Estimated by a model fitted to DFT

With surrogate DFT-HSE06, we obtain for fluorine in an interstitial position next to antisite boron on the nitrogen sublattice in hexagonal BN a complex binding energy (neutral pair from neutral constituents, positive means attraction) of 3.16 eV.
With ML-estimated DFT-HSE06, we obtain for iron in an interstitial position next to chlorine replacing oxygen in monoclinic ZrO2 a complex binding energy (Fermi level at the host's own trapped hole's level, positive means attraction) of -1.14 eV.
Calculations on sulfur replacing carbon next to manganese replacing carbon in 4H-SiC with estimated DFT-HSE06 yield a complex binding energy ((Mn_C-S_C)^• from Mn_C′ + S_C^••, positive means attraction) of 1.09 eV.
Calculations on nitrogen in an interstitial position next to gallium replacing boron in cubic BAs with surrogate DFT-HSE06 yield a complex binding energy ((Ga_B-N_i)′ from Ga_B^× + N_i′, positive means attraction) of 0.06 eV.
With ML-DFT-HSE06, we obtain for the oxygen self-interstitial next to sodium in an interstitial position in monoclinic HfO2 [P21/c] a complex binding energy ((Na_i-O_i)^•• from Na_i^• + O_i^•, positive means attraction) of -0.04 eV.
Calculations on Hf on Ge's site next to interstitial F in zinc-blende SiGe [F-43m] (an ordered alloy) with ML-predicted DFT-HSE06 yield a complex binding energy ((Hf_Ge-F_i)^• from Hf_Ge^× + F_i^•, positive means attraction) of 0.69 eV.
Calculations on the oxygen self-interstitial next to beryllium replacing indium in InGaZnO4 [P2/m] (ordered mixed crystal) with ML-predicted DFT-HSE06 yield a complex binding energy ((Be_In-O_i)^•• from Be_In^• + O_i^•, positive means attraction) of 1.17 eV.
With surrogate DFT-HSE06, we obtain for a selenium vacancy next to silicon replacing tungsten in 2H-WSe2 [P63/mmc] a complex binding energy ((Si_W-V_Se)^× from Si_W^× + V_Se^×, positive means attraction) of 0.34 eV.
With ML-predicted DFT-HSE06, we obtain for chromium in an interstitial position next to chlorine replacing oxygen in α-Al2O3 a complex binding energy ((Cl_O-Cr_i)^•••• from Cl_O^• + Cr_i^•••, positive means attraction) of -1.05 eV.
Calculations on a gallium vacancy next to tungsten replacing gallium in wurtzite GaN with estimated DFT-HSE06 yield a complex binding energy ((W_Ga-V_Ga)^• from W_Ga^•• + V_Ga′, positive means attraction) of 2.87 eV.
Calculations on selenium replacing oxygen next to fluorine replacing oxygen in cubic Y2O3 [Ia-3] with ML-DFT-HSE06 yield a complex binding energy ((F_O-Se_O)^•••• from F_O^• + Se_O^•••, positive means attraction) of -0.55 eV.
With surrogate DFT-HSE06, we obtain for N on C's site next to Te on C's site in C [Fd-3m] a complex binding energy (neutral pair from neutral constituents, positive means attraction) of 2.58 eV.